Estimates, from a fitted model

Columns: ML-estimated bulk modulus [GPa]; ML-estimated formation enthalpy [eV/atom]
Al2S0.1O2.9, 210, -3.4
Re3O, 350, -0.35
Sm0.99Y0.01S, 58, -2.2
NaO0.06Sc0.94S2, 57, -2.0
Cl7 Cu1 Fe1 K2, 20, -1.5
Ir0.24Ni0.76, 230, 0.00
MoNiC2, 270, -0.05
ScB0.99C0.01O3, 170, -3.4
La0.01Mg2.99Bi0.5Sb1.5, 41, -0.46
rhodium dinitride, 310, 0.20
Fe4 Nd2 O9, 150, -2.5
La3 O4 (No. 220), 120, -3.6
N2 O7 Pd2, 21, -0.33
Co4 Ga6 S20 Zn5, 58, -0.8
Sr2VAs3O11, 72, -2.2
Cr1 Sn3, 68, -0.02
O4 P2 Zn1, 39, -2.0
Ti3GaCN, 200, -1.2
Sc3Fe5O12, 180, -2.5
Mn9 N4 Pd3 Pt3, 150, -0.52
ErSi2Pt10, 240, -0.72
NaTi2S (P63/mmc), 80, -0.9
As1 N1 O1, 39, -0.47
CaNiSi1.9Ge0.1O6, 130, -2.9